Calculated results with some random noise added

formula & symmetry & system & method & remark & result \\
\hline
rutile GeO₂ & #136 & complex of N replacing O and N replacing O (N_O–N_O) & approximate HSE06 & the host may rearrange around N_O–N_O(+4) & (4+/3+) charge transition level below the CBM 2.81 eV \\
bromellite (BeO) & - & complex of F replacing O and a missing O atom (F_O–V_O) & approximate HSE06 & - & (+/0) charge transition level below the CBM 2.47 eV \\
wurtzite AlN & #186 & complex of B replacing Al and Sc replacing Al (B_Al–Sc_Al) & approximate HSE06 & - & (+/0) charge transition level below the CBM 4.73 eV \\